Values estimated by a neural network for materials that may not exist (not calculations).

ML-r²SCAN+rVV10 predicts that Hf3H18Os17N8O22 in P2/m has a cohesive energy of 5.48 eV/atom.
ML-DFT (r2SCAN) gives Sr5Ru4Ag in P4/mmm a cohesive energy of 3.48 eV/atom.
ML-r²SCAN+rVV10 predicts that CdAl2O4 in Fd-3m has a cohesive energy of 5.64 eV/atom.
ML-DFT (r2SCAN) gives TmLu3Al8 in R3m a cohesive energy of 4.39 eV/atom.
ML-r²SCAN+rVV10 predicts that Ag3MoSe4 in P-43m has a cohesive energy of 3.39 eV/atom.
ML-DFT (r2SCAN) gives Ba5Ru2Pt in I4/mcm a cohesive energy of 3.69 eV/atom.
ML-DFT (r2SCAN) predicts that SrIr4Au3O12 in Im-3 has a cohesive energy of 4.57 eV/atom.
ML-r²SCAN+rVV10 gives NaKThCl6 in P-31c a cohesive energy of 4.22 eV/atom.
ML-DFT (r2SCAN) predicts that LaYCo2Ge2 in P-3m1 has a cohesive energy of 4.81 eV/atom.
ML-DFT (r2SCAN) predicts that Ti12PtZn3 in Pmmm has a cohesive energy of 4.37 eV/atom.
ML-DFT (r2SCAN) gives Ca2Cu2Si in Immm a cohesive energy of 3.60 eV/atom.
ML-r²SCAN+rVV10 predicts that C10H11N3O3 in P-1 has a cohesive energy of 4.88 eV/atom.
ML-r²SCAN+rVV10 predicts that KNpH6 in C2/c has a cohesive energy of 2.79 eV/atom.
ML-DFT (r2SCAN) gives IrNiAsO in P4/nmm a cohesive energy of 4.87 eV/atom.
ML-DFT (r2SCAN) predicts that Y3Ni2IrSb3 in P3m1 has a cohesive energy of 5.00 eV/atom.
ML-r²SCAN+rVV10 gives C6H17Ag2N3O5S2 in P21 a cohesive energy of 4.11 eV/atom.
ML-DFT (r2SCAN) predicts that Y3Ag2CuIn3 in Cmcm has a cohesive energy of 3.71 eV/atom.
ML-DFT (r2SCAN) gives AuYO4 in R-3 a cohesive energy of 4.71 eV/atom.
ML-r²SCAN+rVV10 gives CuBeInTe3 in P-1 a cohesive energy of 3.34 eV/atom.
ML-DFT (r2SCAN) gives Li3Ca2Ag12SnPd6 in P4/mmm a cohesive energy of 3.23 eV/atom.
ML-DFT (r2SCAN) gives TaCu12Sn3 in P4/mmm a cohesive energy of 3.97 eV/atom.
ML-DFT (r2SCAN) gives MgBa4Au3O12 in Im-3 a cohesive energy of 4.29 eV/atom.
ML-DFT (r2SCAN) gives Sr10La5Y3Ir6 in Pbcn a cohesive energy of 4.22 eV/atom.
ML-DFT (r2SCAN) gives Hf4TlGaPbN2 in P3m1 a cohesive energy of 5.68 eV/atom.
ML-DFT (r2SCAN) predicts that Cs2Ba4Tl2Cu21 in C2/m has a cohesive energy of 3.30 eV/atom.
ML-DFT (r2SCAN) gives Ni2Co3Ag2 in R3m a cohesive energy of 3.97 eV/atom.
ML-DFT (r2SCAN) predicts that Li2MgGaTi12N16 in P4/mmm has a cohesive energy of 6.05 eV/atom.
ML-DFT (r2SCAN) predicts that La4NiGe8Ir6Pt in P6_3mc has a cohesive energy of 5.85 eV/atom.
ML-DFT (r2SCAN) predicts that LaRh2GeBi in P4/nmm has a cohesive energy of 4.97 eV/atom.
ML-r²SCAN+rVV10 predicts that MgGe4Te8 in R-3m has a cohesive energy of 3.04 eV/atom.
ML-r²SCAN+rVV10 predicts that CsK2YBr6 in C2/c has a cohesive energy of 3.62 eV/atom.
ML-r²SCAN+rVV10 gives Rb2Si2Se5 in Cmc2_1 a cohesive energy of 3.68 eV/atom.